Ca2MgO3 [P-3m1], La on Ca's site by an ML model of the study of a defect (r2SCAN, against HSE06's band edges, with one trapped carrier's self-interaction removed) (remark: further charges may be stable) -> defect's formation energy in mid-gap, under the growth that favours it -0.40 eV